ML estimates (not simulated directly).

Crystal	Space group	Case	Theory	Remark	Result
Ag3AsO4	P4122	-	ML-r2SCAN	-	valence-band hole effective mass 2.68 m_0
hexagonal SnO(11-20) slab	P-62m	-	ML-PBEsol	-	surface energy σ 0.33 J/m²
Au(001) on B-ended VB2(0001) (aluminium diboride structure)	-	-	ML-r²SCAN+rVV10	this method failed a lab check	reversible work per unit area to separate the interface into two free surfaces 2.54 J/m²
amorphous silicon tellurium aluminum oxynitride (Te/(Si+Te+Al) = 0.18, Al/(Si+Te+Al) = 0.16, N/(N+O) = 0.05)	-	-	ML-r²SCAN with HSE06's shift	a learned potential made the glass; this method failed a lab check	estimated Tauc band gap 4.45 eV
monoclinic Ba2TiO4	P21/c	Al on the Ti site (AlTi)	ML-r²SCAN with HSE06 band edges	further charges may be stable	E(−/0) - E_VBM 1.35 eV
1L PtSe2 in contact with PtTe	-	-	ML-r²SCAN+rVV10	-	unrelaxed W_sep 0.35 J/m²
PbCu4Au3O12	Im-3	-	ML-r2SCAN	-	estimated band-gap energy 0.00 eV
amorphous As0.48Ge0.3Se0.22	-	-	ML-r²SCAN+rVV10	a learned potential made the glass	tensile modulus 34.6 GPa
Ta (110) in contact with MoB2 (10−14) (rhombohedral MoB2 structure)	-	-	ML-r²SCAN+rVV10	this method failed a lab check	reversible work per unit area to separate the interface into two free surfaces 4.85 J/m²
tetragonal Er2Mg11Si	P4/nmm	-	ML-r2SCAN	-	incompressibility 44.7 GPa
monoclinic C2H6Ag2P12	C2/c	-	ML-r²SCAN+rVV10	-	CBM effective mass 1.14 m_0
monoclinic HoSbO4(010) slab	P2/c	-	ML-RPBE	-	DFT-RPBE CO adsorption energy -0.31 eV
monoclinic ZnSiO3	C2/c	-	ML-r2SCAN	-	estimated band-gap energy 4.19 eV
La2GaGe3	Fmmm	-	ML-r2SCAN	-	incompressibility 71 GPa
hexagonal Tb3CuSnS7	P63	Al on the Sn site (AlSn), growth conditions most conducive to defect formation	ML-r²SCAN with HSE06 band edges	further charges may be stable	E_form (E_F at midgap) 0.04 eV
Sr0.5Ca0.5SnO3/Sr0.5Pb0.5Zr0.5Sn0.5O3 heterostructure, (001) orientation, at the in-plane lattice constant of GdScO3	-	-	an ML model of a dielectric-dependent hybrid + spin-orbit coupling	this method failed a lab check	conduction band lineup (Sr0.5Pb0.5Zr0.5Sn0.5O3 measured from Sr0.5Ca0.5SnO3) 0.87 eV
Sr3AlP3	Cmce	Si on Al's site	ML-r²SCAN+rVV10 with HSE06 band edges	further charges may be stable	E(0/+) - E_VBM 1.75 eV
Ti2AlN on β-Ga2O3(100)	-	-	ML-r²SCAN with HSE06 band edges	this method failed a lab check	n-type barrier height -0.08 eV
triclinic Sr3Eu2GeBi4O14	P1	-	ML-r2SCAN	-	G-modulus 34.2 GPa
rhombohedral Rb2Pd2Hg(0001) slab	R-3m	-	ML-r²SCAN+rVV10	-	E_vac − E_F 1.94 eV
Mn3ScO6	Ia-3	-	ML-r2SCAN	-	estimated band-gap energy 1.27 eV
trigonal Ca6O	P-31c	diffusion of interstitial O, path: the easiest	ML-r²SCAN on a learned potential's paths	-	E_m 1.13 eV
rhombohedral Sn3As2Ga6	R-3m	migration of the Ga vacancy, path: the easiest	ML-r²SCAN+rVV10 on a learned potential's paths	-	E_m 0.76 eV
orthorhombic Ba9Ra3Bi8F48	Immm	-	ML-r2SCAN	-	CBM effective mass 2.31 m_0
SrZrN2 (10-14) [R-3m] on BaZnOS (010) [Cmcm]	-	-	ML-r²SCAN+rVV10 with HSE06 band edges	-	valence band lineup (SrZrN2 measured from BaZnOS) 2.24 eV
orthorhombic Li3NbFeNiO6(120) slab	Pnma	-	ML-r2SCAN	-	ionization potential (IP) 3.04 eV
orthorhombic ordered Al0.5In0.5F3	Pnma	-	ML-r²SCAN+U and HSE06	-	total (electronic + ionic) dielectric constant 5.56
rhombohedral Si4PtMo3O14	R-3m	-	ML-r2SCAN	-	G-modulus 113 GPa
orthorhombic Li5Mn2V3Ge5Os5	C2221	-	ML-r2SCAN	-	valence-band hole effective mass 0.84 m_0
monoclinic Ac2CoHfO6	P21/c	-	ML-HSE06, on the structure from r²SCAN+U	-	ion-clamped dielectric constant 4.34
trigonal ordered Ga0.5In0.5N	P3m1	migration of the In vacancy, ion charge: 3, path: the easiest	ML-HSE06 on a learned potential's paths	-	E_m 1.52 eV
orthorhombic Mg2ZnAs2	Ibam	Sn on the Zn site (SnZn), growth conditions most conducive to defect formation	ML-r²SCAN+rVV10 with HSE06 band edges	further charges may be stable	E_form (E_F at midgap) 1.24 eV